Machine-learning estimates for materials that may not exist (not simulated directly)

[ML-HSE] cobalt triarsenide [Im-3, no. 204], C_As defect (remark: further charges may be stable): transition level above valence band (0/-1) = 0.02 eV
[ML-r²SCAN with HSE06 band edges] Cu2ZnSiSe2S2 [C2, no. 5], Cr_Zn defect (remark: further charges may be stable): transition level above valence band (0/-1) = 1.67 eV
[ML-HSE] Ba3(BO3)As [P63/mmc], Si on As's site (remark: further charges may be stable): transition level above valence band (0/-1) = 1.25 eV
[ML-r²SCAN+rVV10 with HSE06 band edges] ordered AlAs0.25P0.75 [Amm2, no. 38], Al_As defect (remark: further charges may be stable): transition level above valence band (0/-1) = 1.19 eV
[ML-HSE] AgCuIn2S4 [I-4, no. 82], Va_Cu defect (remark: further charges may be stable): transition level above valence band (0/-1) = 0.05 eV
[ML-DD-RSH-CAM] gallium orthoniobate [P2/c, no. 13], Va_O defect (remark: further charges may be stable): transition level above valence band (0/-1) = 4.75 eV
[ML-r²SCAN with HSE06 band edges] Sn3ZrO8 [Immm, no. 71], Ni_Sn defect (remark: further charges may be stable): transition level above valence band (0/-1) = 1.72 eV
[ML-r²SCAN+rVV10 with HSE06 band edges] CdZnTe2 [P3m1], N on Te's site (remark: further charges may be stable): transition level above valence band (0/-1) = 0.07 eV
[ML-HSE] Bi2Te2Se [R-3m, no. 166], C_Bi defect (remark: further charges may be stable): transition level above valence band (0/-1) = 0.10 eV
[ML-PBE0] HfGeO4 [I41/amd], Ca on Hf's site (remark: further charges may be stable): transition level above valence band (0/-1) = 1.14 eV
[ML-r²SCAN with HSE06 band edges] Cu4SiP8 [I4_1/a, no. 88], Ge_P defect (remark: further charges may be stable): transition level above valence band (0/-1) = 0.19 eV
[ML-r²SCAN+rVV10 with HSE06 band edges] KGe3P3 [Pbam, no. 55], Sb_P defect (remark: further charges may be stable): transition level above valence band (0/-1) = 1.63 eV